SrFe2Se3 (Pm) by ML-r2SCAN+rVV10 -> effective mass of a hole (m*h) 2.47 m_e
KNa2TiCl6 (P-1) by ML-r2SCAN+U+rVV10 -> effective mass of a hole (m*h) 14.3 m_e
Bi2GeO5 (Cmc2_1) by an ML model of a calculation of effective masses (r2SCAN on HSE06's structure, without spin-orbit coupling) -> avg. mh* 2.14 m_e
MgV4O8F4 (P1) by ML-r2SCAN+U -> effective mass of a hole (m*h) 10.6 m_e
LuMnCrO6 (P6_3/m) by ML-r²SCAN -> effective mass of a hole (m*h) 4.7 m_e
Y4Ga6O15 (Ima2) by an ML model of a calculation of effective masses (r2SCAN on HSE06's structure, without spin-orbit coupling) -> avg. mh* 6.4 m_e
Cs2Bi2PaSe6 (C2/m) by ML-r2SCAN+rVV10 -> effective mass of a hole (m*h) 39 m_e
monoclinic Gd2W3O12 by ML-r²SCAN -> effective mass of a hole (m*h) 6.6 m_e